ML-DFT (r2SCAN) gives Ac2Mg6In3Si6Ni6 (Immm, no. 71) a lateral contraction ratio ν of 0.247.
ML-DFT (r2SCAN) gives MgNa2GeO4 (Pc, no. 7) a lateral contraction ratio ν of 0.313.
ML-DFT (r2SCAN) predicts that Nb2TiB4 (Amm2, no. 38) has a lateral contraction ratio ν of 0.167.
ML-r2SCAN+rVV10 gives Fe7Zn2Nb9Se26 (I4/mmm, no. 139) a lateral contraction ratio ν of 0.289.
ML-DFT (r2SCAN) gives Sn2PdSc6 (P-62m, no. 189) a lateral contraction ratio ν of 0.288.
ML-DFT (r2SCAN) predicts that IrNiMnV (Pmmm, no. 47) has a lateral contraction ratio ν of 0.272.
ML-DFT (r2SCAN) gives LaMgAg (P-62m) a lateral contraction ratio ν of 0.368.
ML-DFT (r2SCAN) gives Ba9Sr3GeBi3N16 (R3m, no. 160) a lateral contraction ratio ν of 0.293.
ML-DFT (r2SCAN) predicts that Ga3Al2Y8Sb2S (I-4m2, no. 119) has a lateral contraction ratio ν of 0.239.
ML-DFT (r2SCAN) predicts that SiPt2Ni (Cmmm, no. 65) has a lateral contraction ratio ν of 0.357.
ML-DFT (r2SCAN) gives V8Ti (C2/m, no. 12) a lateral contraction ratio ν of 0.354.
ML-DFT (r2SCAN) predicts that Nb4ClC2In (P-6m2, no. 187) has a lateral contraction ratio ν of 0.268.
ML-DFT (r2SCAN) gives Al6Co6Sc (P6/mmm, no. 191) a lateral contraction ratio ν of 0.264.
ML-DFT (r2SCAN) gives CuPt9Ca2 (P4/mmm, no. 123) a lateral contraction ratio ν of 0.340.
ML-r2SCAN+rVV10 predicts that Sr2La10InBi2Se9 (P1) has a lateral contraction ratio ν of 0.269.
ML-r2SCAN+rVV10 gives TiVS3 (P21/m) a lateral contraction ratio ν of 0.214.
ML-DFT (r2SCAN) gives Ga5InCo6 (P-3m1, no. 164) a lateral contraction ratio ν of 0.280.
ML-DFT (r2SCAN) gives Er2BaS2O14Te2 (P-1, no. 2) a lateral contraction ratio ν of 0.242.
ML-DFT (r2SCAN) gives ScBa3Sb9O18 (P21/m, no. 11) a lateral contraction ratio ν of 0.252.
ML-r2SCAN+rVV10 gives Sr5As2OTe (P4/mmm, no. 123) a lateral contraction ratio ν of 0.233.
ML-DFT (r2SCAN) gives Au2PtY3 (P4/mmm, no. 123) a lateral contraction ratio ν of 0.347.
ML-DFT (r2SCAN) gives In4ScY12N9 (Pmma, no. 51) a lateral contraction ratio ν of 0.219.
ML-DFT (r2SCAN) predicts that CuPt2H2 (I4/mmm, no. 139) has a lateral contraction ratio ν of 0.372.
ML-DFT (r2SCAN) gives SnMgCu6 (Pmm2, no. 25) a lateral contraction ratio ν of 0.343.
ML-r2SCAN+U predicts that Ti2VO6H (P21/c, no. 14) has a lateral contraction ratio ν of 0.293.
ML-DFT (r2SCAN) predicts that Al2GaInO6 (Cm, no. 8) has a lateral contraction ratio ν of 0.297.
ML-r2SCAN+rVV10 gives AuSrSbTe3 (P21/m, no. 11) a lateral contraction ratio ν of 0.305.
ML-r2SCAN+rVV10 predicts that ZrHfFeS5 (P21/m, no. 11) has a lateral contraction ratio ν of 0.258.
ML-DFT (r2SCAN) predicts that Ni2La6Ge (P-62m, no. 189) has a lateral contraction ratio ν of 0.381.
ML-DFT (r2SCAN) predicts that Fe3InO (Pm-3m) has a lateral contraction ratio ν of 0.322.
ML-DFT (r2SCAN) predicts that Na3K8S13 (R-3m, no. 166) has a lateral contraction ratio ν of 0.268.
ML-DFT (r2SCAN) predicts that Pt6NiSb (Fmmm, no. 69) has a lateral contraction ratio ν of 0.392.